Machine-learning estimates, not calculations

Q: What does ML-r2SCAN+rVV10 give for Ge(111) with a PtSn2(111) overlayer (remark: this method failed a lab check: work of separation)?
A: The ideal work of separation is 1.5 J/m^2.

Task: estimate the ML-r2SCAN+rVV10 result for tetragonal ZrO2(100) with a ZnSb2O6(101) overlayer.
Answer: ideal work of separation 1.4 J/m^2

Q: What does ML-r2SCAN+rVV10 give for P4132 Nb3Al2C(110) on Pa-3 MgTe2(110) (remark: this method failed a lab check: work of separation)?
A: The ideal work of separation is 2.6 J/m^2.

Q: What does ML-r2SCAN+rVV10 give for Na2HgO2(110) with an YFeO3(001) overlayer?
A: The ideal work of separation is 1.1 J/m^2.